Task: estimate the ML-HSE06 result for Y0.64Si0.23Ti0.08Al0.05O1.287N0.245 glass (remark: a learned potential made the glass).
Answer: estimated E_g (with band tails) 4.0 eV